Rough figures, taken from calculations and perturbed at random

approximate HSE06 gives the nearest-neighbour pair of N on the O sublattice and a vacancy left by a missing O atom in theta-Al2O3 [C2/m] (remark: a lower state of N_O–v_O(+2) may be missing) a transition level for +2/+1 relative to the VBM of 0.51 eV.

approximate HSE06 predicts that an extra, interstitial C atom in 4H-SiC has a 0/-1 level, VBM-referenced of 2.7 eV.